formula	functional	remark	result
Cd₃Ta on amorphous ZrO₂	ML-r2SCAN meta-GGA	a learned potential made the glass	work of separation W_sep without relaxation 0.8 J/m2
RuAl(110)/β-gallia-type Al₂O₃(100) stack	ML-r²SCAN+rVV10	this method failed a lab check	interfacial work of separation 0.7 J/m2